Predictions of a model fitted to DFT for materials that may not exist

At the ML-r2SCAN level, the lutetium yttrium oxide Lu5Y3O12 (No. 24) shows an estimated electronic band gap of 4.3 eV.
According to ML-r²SCAN+rVV10, a dilute Ba impurity in Te (No. 166) has a heat of solution with respect to the pure elemental solute of -2.8 eV.
According to ML-r2SCAN, Mn3Ni2BeSn3 intermetallic (No. 156) has a shear modulus G of 46 GPa.
At the ML-r2SCAN level, a dilute Ga impurity in Mo (No. 229) shows a heat of solution with respect to the pure elemental solute of -0.2 eV.
At the ML-r²SCAN+rVV10 level, YO4N (No. 54) shows a ΔEf of -1.9 eV/atom.
According to ML-HSE06, the (001) surface of chromium vanadium oxide CrVO4 (No. 12) (from the bulk band edges) has an E_vac − E_VBM of 7.8 eV.
At the ML-r2SCAN level, MgBaAsH3F5 (No. 12) shows a hole effective mass of 4 m_0.
At the ML-r²SCAN with HSE06 band edges level, a sulfur dopant on a fluorine site in zirconium fluoride ZrF4 (No. 14) (remark: further charges may be stable) shows a (0/-) level relative to the valence band maximum of 5.2 eV.
At the ML-r2SCAN level, a Zn8RbCsSb2Te6O32(011) slab (No. 2) (from the bulk band edges) shows an E_vac − E_VBM of 6.9 eV.
At the ML-r²SCAN+rVV10 level, Cu3Au(111) on Mg-ended KMgF3(001) (cubic perovskite structure) (remark: this method failed a lab check) shows a work of separation of 0.5 J/m².
According to ML-r²SCAN+rVV10, Pnma Ca2SiO4(010) on Fm-3m ZrN(100) (remark: this method failed a lab check) has a work of separation of 1.3 J/m².
At the ML-HSE06 level, Ir6Cu2CrBa4O26 (No. 160) shows an estimated electronic band gap of 0.2 eV.